Estimated by a model fitted to DFT

ML-predicted r2SCAN+rVV10 predicts that P-3m1 PtSe2(0001) on P63/mmc Cr2AlC(0001) has a work of separation per unit area of 2.36 J/m2.
ML-predicted r2SCAN+rVV10 predicts that Cr3Si(100) on a VRh3(111) substrate has a work of separation per unit area of 5.01 J/m2.
ML-predicted r2SCAN+rVV10 predicts that ScAs(100) on a PbSb2O6(10-12) substrate (remark: this method failed a lab check: work of separation) has a work of separation per unit area of 1.47 J/m2.
ML-predicted r2SCAN+rVV10 predicts that Ta3AlC2(0001) on a Pt(111) substrate has a work of separation per unit area of 6.1 J/m2.
ML-predicted r2SCAN+rVV10 predicts that Al(110) on a SrHfO3(101) substrate (remark: this method failed a lab check: work of separation) has a work of separation per unit area of 1.63 J/m2.
ML-predicted r2SCAN+rVV10 predicts that Sc2S3(001) on a La2Hf2O7(110) substrate has a work of separation per unit area of 0.91 J/m2.
ML-predicted r2SCAN+rVV10 gives Y2Ti2O7(100) on a Ca4As2O(001) substrate a work of separation per unit area of 0.95 J/m2.
ML-predicted r2SCAN+rVV10 gives cubic TaN(100) on a TiH2(101) substrate a work of separation per unit area of 2.2 J/m2.
ML-predicted r2SCAN+rVV10 predicts that CuS(0001) on a CuAlSe2(101) substrate (remark: this method failed a lab check: work of separation) has a work of separation per unit area of 0.71 J/m2.
ML-predicted r2SCAN+rVV10 predicts that P63/mmc Os(0001) on Pnma TiSi(210) has a work of separation per unit area of 4.59 J/m2.
ML-predicted r2SCAN+rVV10 gives Fddd TiSi2(001) on Cmcm LaRh(010) a work of separation per unit area of 2.29 J/m2.
ML-predicted r2SCAN+rVV10 predicts that Pb2ZrTiO6(110) [perovskite (100)] on a CuInO2(01-12) substrate has a work of separation per unit area of 1.11 J/m2.
ML-predicted r2SCAN+rVV10 predicts that Cs(110) on a CsPbF3(110) substrate (remark: this method failed a lab check: work of separation) has a work of separation per unit area of 0.27 J/m2.
ML-predicted r2SCAN+rVV10 predicts that PtSe2(0001) on a NbP(001) substrate has a work of separation per unit area of 2.36 J/m2.
ML-predicted r2SCAN+rVV10 gives NbB(010) on a TlBiTe2(10-14) substrate (remark: this method failed a lab check: work of separation) a work of separation per unit area of 2.67 J/m2.
ML-predicted r2SCAN+rVV10 predicts that Fm-3m Co2FeGa(100) on P213 RhSi(100) has a work of separation per unit area of 3.62 J/m2.